Surrogate-model predictions for real and hypothetical materials (not simulated directly)

| Formula | Space group | System | Theory | Remark | Result |
|---|---|---|---|---|---|
| Li2NaPS4 | #121 | - | ML-r²SCAN, without spin-orbit coupling, over all directions | - | me* 0.64 m_0 |
| 4H-SiC–amorphous Ge0.9Ta0.1O1.76N0.2 interface | - | - | ML-r²SCAN with hybrid band edges | a learned potential made the glass; this method failed a lab check | conduction band offset (Ge0.9Ta0.1O1.76N0.2 relative to 4H-SiC) 0.06 eV |
| crystalline TiWC2 on amorphous HfO2 with 2 O/nm² between them | - | - | ML-r2SCAN meta-GGA | a learned potential made the glass; this method failed a lab check | effective work function 5.13 eV |
| MgP2Si | #14 | Si diffusion via vacancies, ion charge: 1, path: the easiest | ML-r²SCAN+rVV10 on a learned potential's paths | - | diffusion energy barrier 0.94 eV |